Task: estimate the ML-r²SCAN+rVV10 result for Ca3PI3 in Pm-3m, #221.
Answer: predicted minimum direct band gap 2.1 eV

Q: What does ML-r²SCAN+U give for ZnCuFeScO5 in P4/mmm, #123?
A: The predicted minimum direct band gap is 1.2 eV.

Q: What does ML-r²SCAN give for Zn2TeO in Cm?
A: The predicted minimum direct band gap is 0.6 eV.

Task: estimate the ML-r²SCAN+U result for MnV3SnTe2O13 in P312.
Answer: predicted minimum direct band gap 0.8 eV

Task: estimate the ML-r²SCAN result for Ho4In2TeS11 in C2/m, #12 (remark: 4f levels left out).
Answer: predicted minimum direct band gap 1.8 eV

Task: estimate the ML-HSE result for ZnCo3Fe8O16 (zinc cobalt iron oxide) in P1, #1.
Answer: predicted minimum direct band gap 2.2 eV

Q: What does ML-r²SCAN give for Ag2GeH6 in P21/c?
A: The predicted minimum direct band gap is 2.2 eV.

Task: estimate the ML-r²SCAN+U result for CsFeSi4O10 in P21212, #18.
Answer: predicted minimum direct band gap 3.6 eV

Task: estimate the ML-r²SCAN result for U4GaBi7O24 (uranium gallium bismuth oxide) in C2/m, #12.
Answer: predicted minimum direct band gap 2.0 eV

Task: estimate the ML-HSEsol result for lithium pyrosilicate in P-421m, #113.
Answer: predicted minimum direct band gap 6.9 eV

Task: estimate the ML-HSE result for RhSb3F18 in P-3, #147.
Answer: predicted minimum direct band gap 4.0 eV

Task: estimate the ML-r²SCAN+rVV10 result for C4F3Br2NS in P21/c, #14.
Answer: predicted minimum direct band gap 3.2 eV

Task: estimate the ML-r²SCAN result for In2TeO2 in Cc, #9.
Answer: predicted minimum direct band gap 1.0 eV

Task: estimate the ML-HSE result for NaAlGe2N4 in I-4, #82.
Answer: predicted minimum direct band gap 4.1 eV

Task: estimate the ML-r²SCAN+rVV10 result for intermetallic NaLi2Bi in Fm-3m, #225.
Answer: predicted minimum direct band gap 1.1 eV

Task: estimate the ML-HSE result for La3MnAlS7 (lanthanum manganese aluminum sulfide) in R3, #146.
Answer: predicted minimum direct band gap 3.2 eV

Q: What does ML-r²SCAN+U give for Na3NiBa2O9 (sodium nickel barium oxide) in P3m1, #156?
A: The predicted minimum direct band gap is 0.7 eV.

Q: What does ML-HSE give for RbGe3ON3 in C2/m, #12?
A: The predicted minimum direct band gap is 3.7 eV.

Task: estimate the ML-HSE result for Ca5Br8Cl2 in P4/n.
Answer: predicted minimum direct band gap 5.7 eV

Task: estimate the ML-r²SCAN result for Ba2Ca3C6O16 in P21.
Answer: predicted minimum direct band gap 5.4 eV

Task: estimate the ML-HSE result for holmium mononitride in Fm-3m, #225 (remark: 4f levels left out).
Answer: predicted minimum direct band gap 1.2 eV

Q: What does ML-HSE give for Tl3Ce2GeS6 in C2/m, #12?
A: The predicted minimum direct band gap is 0.9 eV.

Q: What does ML-r²SCAN+rVV10 give for C9H7FN2O in P212121, #19?
A: The predicted minimum direct band gap is 3.4 eV.

Task: estimate the ML-r²SCAN result for CaTi(AsO4)(OH) in P212121, #19.
Answer: predicted minimum direct band gap 3.1 eV